These calculated values have been blurred a little, so none is exact.

The Ev(film) - Ev(substrate) that approximate r²SCAN+rVV10 with HSE06 band edges assigns to the SrMg2N2 (0001)/Xe (100) heterojunction is about 4.04 eV.
Based on approximate r2SCAN meta-GGA, the Q (diffusion) for V_Ti-mediated Ge_Ti diffusion in hcp Ti (P63/mmc, hexagonal) is estimated at about 3.42 eV.
Next is the 2D heterostructure ZrNI/MoSi2N4 (remark: this method failed a lab check: barrier for holes), where approximate r²SCAN+rVV10 with HSE06 band edges puts the Ev(bottom layer) - Ev(top layer) at -0.18 eV.
In this work, the Ec(second layer) - Ec(first layer) for a Si0.875Sn0.125/Si0.5Ge0.5 heterostructure on a (001) Si0.5Ge0.5 substrate at the approximate HSE06 with spin–orbit coupling level is about 0.02 eV.
For B replacing Ga or In at the interface of In0.25Ga0.75N grown on GaN(0001) (2.85 x 10^14 cm^-2), the approximate r2SCAN meta-GGA E(solute at interface) − E(solute in bulk GaN) is -0.70 eV.
Our approximate r2SCAN meta-GGA estimate of the trap level Et − Ev (0/-) for substitutional niobium on the hafnium site neighboring substitutional lanthanum on the hafnium site in monoclinic HfO2 is 3.2 eV.
The metastable trap depth Ec − Et (-/2-) for interstitial H next to interstitial H in cubic Y2O3 (Ia-3), according to approximate HSE06 hybrid DFT, is about 3.45 eV.
We consider sample 6 of the contact of amorphous Ti0.50(Si,Ge)0.50 on Si0.5Ge0.5 with Ge replaced by Sb at plane 4, site 3 (1 Ge and 3 Si neighbours), for which the approximate r²SCAN (VASP, relaxed) electron Schottky barrier shift ΔφBn is -0.6 eV.
In approximate HSE06 hybrid DFT, the binding energy (neutral pair from neutral constituents, > 0 is attractive) associated with the gallium vacancy neighboring substitutional beryllium on the gallium site in zinc-blende GaAs (F-43m, cubic) (remark: Be_Ga–v_Ga(0) can rearrange into a lower defect; the host may rearrange around Be_Ga–v_Ga(0); Be_Ga–v_Ga can rearrange into a lower defect; v_Ga can rearrange into a lower defect) is 0.2 eV.
Approximate r2SCAN meta-GGA E_seg,min for Pd in Rh at 450 K: -0.49 eV.
